Properties predicted by machine learning for real and hypothetical materials (not simulated directly):

Calculations on Ti-site P in potassium metatitanate [Cmcm] with ML-DD-RSH-CAM (remark: further charges may be stable) yield a (0/+) defect level above the top of the valence band of 5.2 eV.

With ML-r2SCAN+rVV10, we obtain for Cu (110) (Fm-3m) with a Hf (0001) (P63/mmc) overlayer (remark: this method failed a lab check) a W_sep of 3.9 J/m^2.

Calculations on La3YZn10Pd2 [R3c] with ML-r²SCAN yield an intraband plasma frequency of 2.8 eV.

Calculations on glassy Zr0.7Zn0.3Ox with ML-r2SCAN+rVV10 (remark: a learned potential made the glass) yield a modulus of elasticity in tension of 128 GPa.

With ML-r²SCAN, we obtain for Na8CoAl [P4/nmm] a predicted energy band gap of 0.0 eV.

With ML-r2SCAN+rVV10, we obtain for amorphous Ir70P21B9 oxide (remark: a learned potential made the glass) an energy of formation ΔEf of -1.6 eV per atom.

Calculations on Na2AlZr(PO4)3 [Cc] with ML-PBE0 (remark: without LO-TO splitting) yield a highest phonon wavenumber at q = 0 (without LO–TO splitting) of 1229 cm^-1.

With an ML model of a dielectric-dependent hybrid + spin-orbit coupling, we obtain for a K0.5Ag0.5TaO3/K0.5Ag0.5SbO3 heterostructure, pseudomorphic on GdScO3(001) (remark: this method failed a lab check) a valence band discontinuity ΔEv (positive if higher in the first layer) of -0.3 eV.

With ML-r2SCAN+D3, we obtain for glassy Ge–As–S (41 at.% Ge, 9 at.% As and 50 at.% S) (remark: a learned potential made the glass) a per-atom formation energy of -0.2 eV per atom.

With ML-r²SCAN, we obtain for the largely disordered NiTl–amorphous ZrO2 interface, interfacial oxygen 2 nm⁻² (remark: a learned potential made the glass; this method failed a lab check) an effective metal work function of 4.3 eV.

With ML-r²SCAN, we obtain for TaVPdAu [P4mm] a predicted energy band gap of 0.0 eV.

Calculations on the Al (110) (Fm-3m)/CdCl2 (0001) (R-3m) contact, coincidence cell 2 with ML-r2SCAN+rVV10 with HSE06 band edges (remark: this method failed a lab check) yield an electron injection barrier of 0.2 eV.